TiW on amorphous HfSiO4
functional: ML-r²SCAN
remark: a learned potential made the glass
work of adhesion Wad for rigid separation: 2.73 J/m²

crystalline MoCrN2/HfO2, interfacial oxygen 7 nm⁻²
functional: ML-r²SCAN
remark: a learned potential made the glass
work of adhesion Wad for rigid separation: 3.37 J/m²

crystalline Rh3Nb/HfO2, interfacial oxygen 2 nm⁻²
functional: ML-r²SCAN
remark: a learned potential made the glass
work of adhesion Wad for rigid separation: 3.19 J/m²

crystalline W3HfC4/HfO2
functional: ML-r²SCAN
remark: a learned potential made the glass
work of adhesion Wad for rigid separation: 1.98 J/m²